Machine-learning estimates, not calculations

[ML-predicted r2SCAN+rVV10] trigonal Ti3O(0001) grown on B2 TmTl(100): ideal work of separation (W_sep) = 3.37 J/m^2
[ML-predicted r2SCAN+rVV10] CuAu(101)/Ta-ended TaN(10−12) (tungsten carbide type) (remark: this method has passed no lab check, and failed one on pairs that react): separation work = 3.58 J/m^2
[ML-predicted r2SCAN+rVV10] orthorhombic Ca2Sn(100) grown on trigonal CaMg2N2(10-11): ideal work of separation (W_sep) = 0.84 J/m^2
[ML-predicted r2SCAN+rVV10] hexagonal Ru(10-10) grown on monoclinic NbAs2(001): ideal work of separation (W_sep) = 4.34 J/m^2
[ML-predicted r2SCAN+rVV10] Fm-3m MgSe(100) on Fd-3m Si(111): ideal work of separation (W_sep) = 1.13 J/m^2
[ML-predicted r2SCAN+rVV10] face-centered cubic Pt(111) grown on tetragonal Ba2CaWO6(110) (remark: this method failed a lab check: work of separation): ideal work of separation (W_sep) = 1.43 J/m^2
[ML-predicted r2SCAN+rVV10] tetragonal WB(001) grown on cubic antiperovskite Ca3PN(100) (remark: this method failed a lab check: work of separation): ideal work of separation (W_sep) = 1.88 J/m^2
[ML-predicted r2SCAN+rVV10] monoclinic TaTe2(20-1) grown on hexagonal MnSb(10-10): ideal work of separation (W_sep) = 0.48 J/m^2
[ML-predicted r2SCAN+rVV10] P6222 NbGe2(0001) on Fm-3m LiCl(100) (remark: this method failed a lab check: work of separation): ideal work of separation (W_sep) = 0.57 J/m^2
[ML-predicted r2SCAN+rVV10] bct In(110) grown on cubic GeTe(100) (remark: this method failed a lab check: work of separation): ideal work of separation (W_sep) = 0.62 J/m^2
[ML-predicted r2SCAN+rVV10] Cu(111)/CuAl2-type Ni2B(112) (remark: this method has passed no lab check, and failed one on pairs that react): separation work = 3.56 J/m^2
[ML-predicted r2SCAN+rVV10] Sc(0001)/SiC(10−10) (4H type) (remark: this method failed its lab check): separation work = 4.12 J/m^2
[ML-predicted r2SCAN+rVV10] P4/nmm ZrSiSe(001) on Cmcm YSi(001): ideal work of separation (W_sep) = 1 J/m^2
[ML-predicted r2SCAN+rVV10] tetragonal Pd4Se(100) grown on trigonal Ti6O(0001): ideal work of separation (W_sep) = 5.34 J/m^2
[ML-predicted r2SCAN+rVV10] cubic CsBr(110) grown on Nowotny–Juza LiZnN(110): ideal work of separation (W_sep) = 0.46 J/m^2
[ML-predicted r2SCAN+rVV10] rhombohedral Sb(0001) grown on cubic C(111) (remark: this method failed a lab check: work of separation): ideal work of separation (W_sep) = 2.17 J/m^2
[ML-predicted r2SCAN+rVV10] Pm-3n Nb3Sn(110) on Pm-3m PrMg(100): ideal work of separation (W_sep) = 2.83 J/m^2
[ML-predicted r2SCAN+rVV10] tetragonal Sr4As2O(001) grown on cubic SrCl2(110): ideal work of separation (W_sep) = 0.76 J/m^2
[ML-predicted r2SCAN+rVV10] Fm-3m MgO(100) on F-43m YNiBi(100): ideal work of separation (W_sep) = 0.78 J/m^2
[ML-predicted r2SCAN+rVV10] antifluorite Rh2P(110) grown on trigonal CaI2(0001) (remark: this method failed a lab check: work of separation): ideal work of separation (W_sep) = 0.45 J/m^2
[ML-predicted r2SCAN+rVV10] anti-ThCr2Si2-type Gd2BiO2(001) grown on tetragonal TiAlN2(001) [rock salt (100)]: ideal work of separation (W_sep) = 1.89 J/m^2
[ML-predicted r2SCAN+rVV10] TiSi2(001) (Fddd) grown on γ-KNO3(11-20) (remark: this method failed a lab check: work of separation): ideal work of separation (W_sep) = 1.32 J/m^2
[ML-predicted r2SCAN+rVV10] hexagonal LaCu2(10-11) grown on γ-Ni(110): ideal work of separation (W_sep) = 3.48 J/m^2
[ML-predicted r2SCAN+rVV10] F-43m BeS(110) on I4/mmm BaO2(001): ideal work of separation (W_sep) = 0.44 J/m^2
[ML-predicted r2SCAN+rVV10] cubic CeO2(111) grown on hexagonal WS2(0001): ideal work of separation (W_sep) = 0.37 J/m^2
[ML-predicted r2SCAN+rVV10] hexagonal Ru2B3(10-10) grown on zircon-type HfSiO4(100) (remark: this method failed a lab check: work of separation): ideal work of separation (W_sep) = 1.04 J/m^2
[ML-predicted r2SCAN+rVV10] CsCl-type ErMg(100) grown on β-Co(100): ideal work of separation (W_sep) = 3.23 J/m^2
[ML-predicted r2SCAN+rVV10] cubic SrHg(110) grown on CrSi2-type NbGe2(10-10): ideal work of separation (W_sep) = 1.91 J/m^2
[ML-predicted r2SCAN+rVV10] Pbcn MgNb2O6(010) on I-42d SiO2(100): ideal work of separation (W_sep) = 1.56 J/m^2
[ML-predicted r2SCAN+rVV10] cubic TiRu(100) grown on hexagonal Tb(0001): ideal work of separation (W_sep) = 3.99 J/m^2
[ML-predicted r2SCAN+rVV10] Al(001)/FeB-type ZrSi(111) (remark: this method has passed no lab check, and failed one on pairs that react): separation work = 2.44 J/m^2
[ML-predicted r2SCAN+rVV10] face-centered cubic Pt(100) grown on cubic Si(100) (remark: this method failed a lab check: work of separation): ideal work of separation (W_sep) = 5.67 J/m^2